ML estimates for materials that may not exist.

CuAlNd3As6S16 (P6_3, hexagonal); ML-r²SCAN and HSE06; highest thickness coupling coefficient k_t² 4.2 %